Output of a DFT surrogate for materials that may not exist (not calculations)

compound; space group; case; functional; remark; result
Sr4Ga6O12Te; I-43m; neutral O vacancy, O-rich; ML-DFT (r2SCAN); -; ΔE_f 4.24 eV
F23 I4 K3 Sc6; R-3, No. 148; -; ML-DFT (r2SCAN); -; modulus of elasticity in shear 21.5 GPa
AsSbSe glass (atomic ratio As:Sb:Se = 22:22:56); -; -; ML-r²SCAN+D3; a learned potential made the glass; energy of formation -0.09 eV/atom
BS glass (atomic ratio B:S = 62:38, ρ = 2.605 g/cm³); -; -; ML-r²SCAN+rVV10; a learned potential made the glass; Young modulus 190 GPa
amorphous P56Si33Fe11 oxide; -; -; ML-r²SCAN+rVV10; a learned potential made the glass; ρ 2.62 g cm⁻³
Co2 Pu1 Sn2; I4/mmm, No. 139; (210) slab; ML-RPBE; -; DFT-RPBE adsorption energy E_ads of N -0.43 eV
KNbO3/PbHfO3 heterostructure, pseudomorphic on Ba0.5Sr0.5Zr0.25Sn0.75O3(001); -; -; an ML model of a dielectric-dependent hybrid + SOC; this method failed a lab check; valence-band edge of KNbO3 above that of PbHfO3 -0.55 eV
crystalline Zr3WN4 in contact with a-HfO2; -; -; ML-DFT (r2SCAN); a learned potential made the glass; work per unit area to separate the interface without relaxation 1.77 J/m²